Estimates, from a fitted model

H7LaMg2Pt has an ML-estimated energy gap of approximately 1.24 eV.
ML-estimated band gap of Sn0.1Ge0.9Se at 300 K: 1.24 electron-volts